# Properties predicted by machine learning for real and hypothetical materials (not calculations)

amorphous Sn-Zn-In-Hf-O (cation ratio Sn:Zn:In:Hf = 77:9:9:5) | ML-r²SCAN with HSE06's shift (remark: a learned potential made the glass; this method failed a lab check) | n(633 nm) 2.08